Rough figures, taken from calculations and perturbed at random

formula  system  theory  remark  stabilization energy of the pair in C_S(0) + Re_Mo(+1) → C_S–Re_Mo(+1) [eV]
bulk 2H-MoS2  C_S-Re_Mo complex  approximate HSE06  the donor level of Re_Mo is probably too deep  0.23